Values estimated by a neural network for known or invented materials

We ran ML-HSE06+D3 on Zn2AlSbS2 (Cmc21, #36) and found that its predicted band gap is 2.25 eV.